A fitted model's guesses for materials that may not exist (not simulated directly)

Calculations on the (102) face of GdY7V8O32 in No. 82 with ML-r²SCAN yield a surface energy γ of 0.99 J/m^2.